Surrogate-model predictions

Calculations on the first-neighbour pair formed by the Si_Ga substitutional defect and the Na_Ga substitutional defect in monoclinic Ga2O3 with ML-estimated HSE06 yield a binding energy in the neutral charge state of 3.79 eV.
With estimated HSE06, we obtain for substitutional Mo on the Ge site and the Y-on-Ge substitution side by side in hexagonal GeO2 a binding energy (positive if they attract) (between neutral defects) of 2.56 eV.
Calculations on a nearest-neighbor pair of a F_i interstitial and Se in place of one Si atom in c-Si with ML-predicted HSE06 (remark: shallow levels aren't counted) yield an energy of the +1/0 transition below the conduction band bottom of 0.03 eV.
With estimated HSE06, we obtain for Mo at a Ti site beside a Mg_Ti substitution in anatase TiO2 [I41/amd] a binding energy (positive if they attract) (Fermi level at mid-gap) of 0.52 eV.
Calculations on the first-neighbour pair formed by the B-on-In substitution and substitutional Mg on the In site in zinc-blende InP with surrogate HSE06 yield a binding energy associated with B_In(0) + Mg_In(-1) → B_In–Mg_In(-1) of 0.02 eV.
With estimated HSE06, we obtain for Mo substituting for Be paired with a V_O vacancy in bromellite (BeO) (remark: shallow levels aren't counted) a +4/+2 level relative to the VBM of 1.73 eV.
Calculations on the Zn_Zr substitutional defect immediately neighbouring substitutional Nb on the Zr site in monoclinic ZrO2 [P21/c] with ML-HSE06 yield a binding energy of the pair in charge state +1 of 0.25 eV.
Calculations on one Zn atom in place of a host Sc atom next to the Al_Sc substitutional defect in cubic Sc2O3 [Ia-3] with ML-predicted HSE06 yield a fixed-charge binding energy for Al_Sc(0) + Zn_Sc(+1) → Al_Sc–Zn_Sc(+1) of 0.5 eV.
Calculations on a complex of a single Al atom replacing Si and Ag at a site normally held by C at nearest-neighbour separation in 4H-SiC with ML-predicted HSE06 yield a defect-pair binding energy for Ag_C(+1) + Al_Si(-1) → Ag_C–Al_Si(0) of 1.15 eV.
With ML-HSE06, we obtain for the Si-on-Hf substitution next to an interstitial Li atom in monoclinic HfO2 a binding energy (positive if they attract) (Si_Hf(0) + Li_i(+1) → Si_Hf–Li_i(+1)) of 0.9 eV.
Calculations on the Nb interstitial, q = +2 in GaN (wurtzite) with ML-predicted r2SCAN yield a long-range migration barrier of 1.57 eV.
With estimated HSE06, we obtain for I(O) diffusing via V(O), q = +1 in Y2O3 (bixbyite) a kinetic barrier to long-range diffusion of 2.99 eV.
Calculations on a Li atom at an interstitial site beside a Ca atom occupying an Al site in α-Al2O3 with surrogate HSE06 yield a binding energy of the -2 complex of 0.18 eV.
Calculations on interstitial Ca diffusion in LiTaO3 [R3c] (rhombohedral, charge +2) with surrogate r2SCAN yield a migration barrier of 2.1 eV.
Calculations on indium replacing a hafnium atom next to a Ti_Zr substitution in Hf0.5Zr0.5O2 in hafnia's polar orthorhombic form, with Hf and Zr in alternate (001) planes with ML-HSE06 yield a neutral-state association energy of 0.21 eV.
With estimated HSE06, we obtain for the Be_Ca-Cl_F pair in CaF2 [Fm-3m] a binding energy (positive if they attract) (Fermi level at the conduction band's bottom) of 1.3 eV.